ML-r²SCAN with HSE06's shift predicts that amorphous Zr66Hf25Si9 oxide (remark: a learned potential made the glass; this method failed a lab check) has a predicted Tauc gap energy ET of 5.21 eV.
ML-r²SCAN with HSE06's shift gives a-TiO2-ZrO2-SiO2-HfO2 (38 mol% ZrO2, 17 mol% SiO2 and 6 mol% HfO2, balance TiO2) (remark: a learned potential made the glass; this method failed a lab check) a predicted Tauc gap energy ET of 4.34 eV.
ML-r²SCAN with HSE06's shift gives amorphous Ti55Ni45 oxide (remark: a learned potential made the glass; this method failed a lab check) a predicted Tauc gap energy ET of 3.92 eV.
ML-r²SCAN with HSE06's shift gives amorphous Si38Al36Zr26 oxide (remark: a learned potential made the glass; this method failed a lab check) a predicted Tauc gap energy ET of 5.65 eV.
ML-r²SCAN with HSE06's shift predicts that a-HfO2-ZrO2-SrO (molar ratio 65:24:11) (remark: a learned potential made the glass; this method failed a lab check) has a predicted Tauc gap energy ET of 5.36 eV.
ML-r²SCAN with HSE06's shift gives a-Te41Se37Ge22 (remark: a learned potential made the glass; this method failed a lab check) a predicted Tauc gap energy ET of 0.98 eV.
ML-r²SCAN with HSE06's shift predicts that a-GeO2-Nb2O5 (molar ratio 75.8:24.2) (remark: a learned potential made the glass; this method failed a lab check) has a predicted Tauc gap energy ET of 4.69 eV.
ML-r²SCAN with HSE06's shift predicts that amorphous Ge83Zr17 oxide (remark: a learned potential made the glass; this method failed a lab check) has a predicted Tauc gap energy ET of 5.03 eV.
ML-r²SCAN with HSE06's shift predicts that a-Zr57Ge24As19 (remark: a learned potential made the glass; this method failed a lab check) has a predicted Tauc gap energy ET of 2.76 eV.
ML-r²SCAN with HSE06's shift predicts that amorphous Si59Ba34Co7 oxide (remark: a learned potential made the glass; this method failed a lab check) has a predicted Tauc gap energy ET of 5.11 eV.
ML-r²SCAN with HSE06's shift gives a-Zr0.86Hf0.14O1.66N0.23 (remark: a learned potential made the glass; this method failed a lab check) a predicted Tauc gap energy ET of 3.92 eV.
ML-r²SCAN with HSE06's shift gives a-Si0.9Ca0.05B0.05O1.52N0.27 (remark: a learned potential made the glass; this method failed a lab check) a predicted Tauc gap energy ET of 6.05 eV.
ML-r²SCAN with HSE06's shift gives a-Lu2O3-Y2O3-Al2O3 (35 mol% Y2O3 and 22 mol% Al2O3, balance Lu2O3) (remark: a learned potential made the glass; this method failed a lab check) a predicted Tauc gap energy ET of 5.30 eV.
ML-r²SCAN with HSE06's shift predicts that a-GeO2-Ta2O5-Nb2O5 (molar ratio 71.8:14.7:13.5) (remark: a learned potential made the glass; this method failed a lab check) has a predicted Tauc gap energy ET of 4.73 eV.
ML-r²SCAN with HSE06's shift predicts that amorphous Ga2O3-doped Y2O3 (9 mol% Ga2O3) (remark: a learned potential made the glass; this method failed a lab check) has a predicted Tauc gap energy ET of 5.06 eV.
ML-r²SCAN with HSE06's shift predicts that a-Sb36Te32Se18In14 (remark: a learned potential made the glass; this method failed a lab check) has a predicted Tauc gap energy ET of 0.62 eV.
ML-r²SCAN with HSE06's shift gives amorphous Ga56Ta44 oxide (remark: a learned potential made the glass; this method failed a lab check) a predicted Tauc gap energy ET of 4.82 eV.
ML-r²SCAN with HSE06's shift predicts that a-ZrO2-CaO-MgO (molar ratio 50:26:24) (remark: a learned potential made the glass; this method failed a lab check) has a predicted Tauc gap energy ET of 5.31 eV.
ML-r²SCAN with HSE06's shift gives a-SiO2-GeO2-Al2O3 (molar ratio 82.5:14.4:3.1) (remark: a learned potential made the glass; this method failed a lab check) a predicted Tauc gap energy ET of 6.18 eV.
ML-r²SCAN with HSE06's shift predicts that a-Ge0.84B0.08Al0.08O0.92N0.67 (remark: a learned potential made the glass; this method failed a lab check) has a predicted Tauc gap energy ET of 3.53 eV.
ML-r²SCAN with HSE06's shift predicts that a-SnO2-HfO2-TiO2 (25 mol% HfO2 and 22 mol% TiO2, balance SnO2) (remark: a learned potential made the glass; this method failed a lab check) has a predicted Tauc gap energy ET of 3.69 eV.
ML-r²SCAN with HSE06's shift predicts that a-S71Ge20Si9 (remark: a learned potential made the glass; this method failed a lab check) has a predicted Tauc gap energy ET of 2.43 eV.
ML-r²SCAN with HSE06's shift predicts that a-B2O3-MgO-SiO2 (molar ratio 55:26.4:18.6) (remark: a learned potential made the glass; this method failed a lab check) has a predicted Tauc gap energy ET of 7.33 eV.
ML-r²SCAN with HSE06's shift gives amorphous B43Se37Te20 (remark: a learned potential made the glass; this method failed a lab check) a predicted Tauc gap energy ET of 1.84 eV.
ML-r²SCAN with HSE06's shift gives a-S50Lu28Te22 (remark: a learned potential made the glass; this method failed a lab check) a predicted Tauc gap energy ET of 1.74 eV.
ML-r²SCAN with HSE06's shift gives a-Si0.67Ca0.3Y0.03O0.58N0.74 (remark: a learned potential made the glass; this method failed a lab check) a predicted Tauc gap energy ET of 4.81 eV.
ML-r²SCAN with HSE06's shift predicts that a-Ge43Sn34Te23 (remark: a learned potential made the glass; this method failed a lab check) has a predicted Tauc gap energy ET of 0.27 eV.
ML-r²SCAN with HSE06's shift predicts that a-SiO2-SnO2-B2O3 (molar ratio 83.7:14.3:2) (remark: a learned potential made the glass; this method failed a lab check) has a predicted Tauc gap energy ET of 5.12 eV.
ML-r²SCAN with HSE06's shift predicts that a-Sb54Te29S17 (remark: a learned potential made the glass; this method failed a lab check) has a predicted Tauc gap energy ET of 0.53 eV.
ML-r²SCAN with HSE06's shift predicts that a-HfO2-ZnO-Y2O3 (molar ratio 77.7:16:6.4) (remark: a learned potential made the glass; this method failed a lab check) has a predicted Tauc gap energy ET of 5.30 eV.
ML-r²SCAN with HSE06's shift predicts that amorphous Zr51Ta38Nb11 oxide (remark: a learned potential made the glass; this method failed a lab check) has a predicted Tauc gap energy ET of 4.58 eV.
ML-r²SCAN with HSE06's shift predicts that amorphous Mg45B34Y21 oxynitride with 20% N (remark: a learned potential made the glass; this method failed a lab check) has a predicted Tauc gap energy ET of 4.70 eV.